Within ML-hybrid DFT (HSE06), the (210) surface plane of La(NH3)(BH4)2 [No. 62] (from the bulk band edges) is found to have a valence band maximum below the vacuum level of 7.72 eV.